{"compound": "R-3c Ga2O3(0001) on R-3m NiCl2(0001)", "method": "ML-r2SCAN+rVV10", "remark": "this method failed a lab check", "work of separation [J/m2]": 0.3}
{"compound": "α-NaFeO2-type KBiS2(10-14) covered by hexagonal Co(0001)", "method": "ML-r2SCAN+rVV10", "remark": "this method failed a lab check", "work of separation [J/m2]": 1.3}
{"compound": "rhombohedral TlErS2(0001) covered by rhombohedral NaHoS2(0001)", "method": "ML-r2SCAN+rVV10", "remark": "this method failed a lab check", "work of separation [J/m2]": 0.8}
{"compound": "Ibam SiS2(010) on P42/mnm SnO2(100)", "method": "ML-r2SCAN+rVV10", "remark": "this method failed a lab check", "work of separation [J/m2]": 0.2}
{"compound": "SnSe(100) [Pnma] covered by B3 AlSb(110)", "method": "ML-r2SCAN+rVV10", "remark": "this method failed a lab check", "work of separation [J/m2]": 0.3}
{"compound": "R-3c Al2O3(0001) on Pm-3m ScF3(110)", "method": "ML-r2SCAN+rVV10", "remark": "this method failed a lab check", "work of separation [J/m2]": 1.5}
{"compound": "tetragonal Hf3Te2(001) covered by tetragonal NbAs(101)", "method": "ML-r2SCAN+rVV10", "remark": "this method failed a lab check", "work of separation [J/m2]": 0.8}
{"compound": "cubic RbAu(110) covered by face-centered cubic Au(110)", "method": "ML-r2SCAN+rVV10", "remark": "this method failed a lab check", "work of separation [J/m2]": 1.4}
{"compound": "cubic NaBr(100) covered by L-Mg2NF(001)", "method": "ML-r2SCAN+rVV10", "remark": "this method failed a lab check", "work of separation [J/m2]": 0.4}
{"compound": "ε-GaSe(0001) covered by D019 Ti3Al(0001), fit 2", "method": "ML-r2SCAN+rVV10", "remark": "this method failed a lab check", "work of separation [J/m2]": 1.3}
{"compound": "face-centered cubic Al(100) covered by tetragonal InGaAs2(001) [zincblende (100)]", "method": "ML-r2SCAN+rVV10", "remark": "this method failed a lab check", "work of separation [J/m2]": 1.2}
{"compound": "cubic PbSe(110) covered by cubic K2SiF6(110)", "method": "ML-r2SCAN+rVV10", "remark": "this method failed a lab check", "work of separation [J/m2]": 0.2}
{"compound": "orthorhombic SrZrO3(101) covered by MgCu2-type ScNi2(100), fit 2", "method": "ML-r2SCAN+rVV10", "remark": "this method failed a lab check", "work of separation [J/m2]": 2.3}
{"compound": "fcc Cu(111) covered by rhombohedral Bi(01-12), fit 2", "method": "ML-r2SCAN+rVV10", "remark": "this method failed a lab check", "work of separation [J/m2]": 1.5}
{"compound": "cubic Si(110) covered by cubic RuAl(110)", "method": "ML-r2SCAN+rVV10", "remark": "this method failed a lab check", "work of separation [J/m2]": 4.0}
{"compound": "Fm-3m PbS(100) on P63/mmc Ti2GaC(0001)", "method": "ML-r2SCAN+rVV10", "remark": "this method failed a lab check", "work of separation [J/m2]": 3.3}
{"compound": "orthorhombic Sr2Ta2O7(010) covered by cubic Ir(110)", "method": "ML-r2SCAN+rVV10", "remark": "this method failed a lab check", "work of separation [J/m2]": 1.4}
{"compound": "orthorhombic BaCeO3(010) covered by monoclinic Ta2O5(100), fit 4", "method": "ML-r2SCAN+rVV10", "remark": "this method failed a lab check", "work of separation [J/m2]": 1.7}
{"compound": "tetragonal LaOF(101) covered by cubic ScNiSb(100)", "method": "ML-r2SCAN+rVV10", "remark": "this method failed a lab check", "work of separation [J/m2]": 1.2}
{"compound": "trigonal BaMg2Sb2(0001) covered by orthorhombic Sr2SnS4(100)", "method": "ML-r2SCAN+rVV10", "remark": "this method failed a lab check", "work of separation [J/m2]": 0.7}
{"compound": "P-3m1 SnS2(0001) on Pcca BiGaO3(001)", "method": "ML-r2SCAN+rVV10", "remark": "this method failed a lab check", "work of separation [J/m2]": 0.3}
{"compound": "Fm-3m RbCl(100) on Im-3m W(100), fit 3", "method": "ML-r2SCAN+rVV10", "remark": "this method failed a lab check", "work of separation [J/m2]": 0.7}
{"compound": "F-43m ZnS(110) on P21/m ZrS3(001)", "method": "ML-r2SCAN+rVV10", "remark": "this method failed a lab check", "work of separation [J/m2]": 0.3}
{"compound": "cubic Ag2O(100) covered by rhombohedral BaSnF6(01-12)", "method": "ML-r2SCAN+rVV10", "remark": "this method failed a lab check", "work of separation [J/m2]": 0.7}
{"compound": "rhombohedral RbHoS2(0001) covered by trigonal NiTe2(0001)", "method": "ML-r2SCAN+rVV10", "remark": "this method failed a lab check", "work of separation [J/m2]": 0.3}
{"compound": "tetragonal CuGaS2(101) covered by orthorhombic CuSbS2(001)", "method": "ML-r2SCAN+rVV10", "remark": "this method failed a lab check", "work of separation [J/m2]": 0.6}
{"compound": "B2 SmRh(110) covered by cubic InP(110)", "method": "ML-r2SCAN+rVV10", "remark": "this method failed a lab check", "work of separation [J/m2]": 2.2}
{"compound": "orthorhombic Sr3GeO(010) covered by cubic CoO(100)", "method": "ML-r2SCAN+rVV10", "remark": "this method failed a lab check", "work of separation [J/m2]": 1.0}
{"compound": "Pnma GeSe(100) on C2/c LuNbO4(010)", "method": "ML-r2SCAN+rVV10", "remark": "this method failed a lab check", "work of separation [J/m2]": 0.3}
{"compound": "cubic SrO(100) covered by CaF2-type NiSi2(110)", "method": "ML-r2SCAN+rVV10", "remark": "this method failed a lab check", "work of separation [J/m2]": 0.7}
{"compound": "chalcopyrite CuAlTe2(001) covered by tetragonal KrF2(112)", "method": "ML-r2SCAN+rVV10", "remark": "this method failed a lab check", "work of separation [J/m2]": 2.6}
{"compound": "monoclinic Y2GeO5(20-1) covered by orthorhombic SrSnO3(001)", "method": "ML-r2SCAN+rVV10", "remark": "this method failed a lab check", "work of separation [J/m2]": 1.7}